Estimates from a network trained on simulations (not simulated directly).

* SnGa₂MgN₄ [I4̄2m]: ML-HSE06 ΔEf -0.4 eV per atom